Estimated by a model fitted to DFT

| crystal | functional | remark | W_sep [J/m^2] |
|---|---|---|---|
| Ge(110) (Fd-3m)/TlInS2(0001) (P63/mmc) junction | estimated r2SCAN+rVV10 | - | 0.69 |
| MgAu(100) (Pm-3m)/V5Si3(100) (I4/mcm) junction | estimated r2SCAN+rVV10 | - | 3.72 |
| P6/mmm TaB2(0001) on P-31m SrSb2O6(11-20) | estimated r2SCAN+rVV10 | this method failed a lab check: work of separation | 4.27 |
| Pm-3m FeCo(110) on R-3m LiPb(11-20) | estimated r2SCAN+rVV10 | - | 2.1 |